MgZn2F6 (space group R3); ML-r2SCAN+U shifted to the HSE06 gap; refractive index n (λ → ∞): 1.439
VO(PO4) (space group P42/mbc); ML-r2SCAN shifted to the HSE06 gap; refractive index n (λ → ∞): 2.02
CrLiRb2Cl6 (space group Fm-3m); ML-r2SCAN+U+rVV10 shifted to the HSE06 gap; refractive index n (λ → ∞): 1.78
PbCuGa9Se14 (space group Fmm2); ML-r2SCAN+rVV10 shifted to the HSE06 gap; refractive index n (λ → ∞): 2.68
La3InO6 (space group Ibam); ML-r2SCAN shifted to the HSE06 gap; refractive index n (λ → ∞): 1.98
K3Na4Hf3ZrTlCl24 (space group P-3c1); ML-r2SCAN+rVV10 shifted to the HSE06 gap; refractive index n (λ → ∞): 1.73
K2Tl2PbBr6 (space group C2/m); ML-r2SCAN+rVV10 shifted to the HSE06 gap; refractive index n (λ → ∞): 1.97
Bi2Ag2K3Rb (space group Pm); ML-r2SCAN+rVV10 shifted to the HSE06 gap; refractive index n (λ → ∞): 2.86
Cs2RbK3F6 (space group C2/m); ML-r2SCAN shifted to the HSE06 gap; refractive index n (λ → ∞): 1.449
Ag2CdSiF8 (space group P2/m); ML-r2SCAN shifted to the HSE06 gap; refractive index n (λ → ∞): 1.529
C4H10Cl4NbSe2 (space group P21); ML-r2SCAN+rVV10 shifted to the HSE06 gap; refractive index n (λ → ∞): 1.88
CsNH2SeO3 (space group Pnma); ML-r2SCAN shifted to the HSE06 gap; refractive index n (λ → ∞): 1.63